Estimated by a model fitted to DFT

surrogate r²SCAN+rVV10 run on cubic germanium(111)/tetragonal strontium tungstate (112) junction finished: ideal work of separation = 0.79 J/m^2
surrogate r²SCAN+rVV10 run on C2/m Nb2Se(100) on Pm-3m CoGa(110) finished: ideal work of separation = 2.19 J/m^2
surrogate r²SCAN+rVV10 run on body-centered cubic sodium(111)/cubic cesium fluoride (100) junction (remark: this method failed a lab check: work of separation) finished: ideal work of separation = 0.32 J/m^2
surrogate r²SCAN+rVV10 run on cubic YbHg(100)/NiAs-type rhodium monotelluride (101̄1) junction finished: ideal work of separation = 2.64 J/m^2
surrogate r²SCAN+rVV10 run on cubic Ir₃Ge₇(100)/Cu3Au-type HfIr₃(100) junction finished: ideal work of separation = 4.33 J/m^2
surrogate r²SCAN+rVV10 run on Cu(111) on VSi2(11−21) (C40 structure) (remark: this method has passed no lab check, and failed one on pairs that react) finished: ideal work of separation = 3.2 J/m^2
surrogate r²SCAN+rVV10 run on tetragonal silver gallium selenide (101)/orthorhombic RbO(001) junction finished: ideal work of separation = 0.31 J/m^2
surrogate r²SCAN+rVV10 run on rhombohedral Bi₂Te₂Se(0001)/α-Li₂O(111) junction finished: ideal work of separation = 0.27 J/m^2